YTe/GaN(0001) Schottky junction / ML-r2SCAN with HSE06 band edges (remark: this method failed a lab check) / electron barrier 0.39 eV
CrP$_2$/InGaAs$_2$(110) Schottky junction / ML-r2SCAN with HSE06 band edges (remark: this method failed a lab check) / electron barrier -0.07 eV
YB$_{12}$/ZnO(0001) Schottky junction / ML-r2SCAN with HSE06 band edges (remark: this method failed a lab check) / electron barrier -0.73 eV
VPd$_2$/F-terminated diamond(100) Schottky junction / ML-r2SCAN with HSE06 band edges (remark: this method failed a lab check) / electron barrier 1.04 eV